Surrogate-model predictions (not calculations):

We ran ML-DFT (r2SCAN) on Al1 In3 P4 (#215) and found that its electron polaron effective mass is 0.126 m_e.
When As1 In3 Te3 (#8) is calculated with ML-r2SCAN+rVV10 and r2SCAN, the electron polaron effective mass is 0.072 m_e.
We ran ML-DFT (r2SCAN) on Ge3 Mg1 O6 (#65) and found that its electron polaron effective mass is 0.94 m_e.
We ran ML-DFT (r2SCAN) on Ba1 O6 W1 Zr1 (#163) and found that its electron polaron effective mass is 8.9 m_e.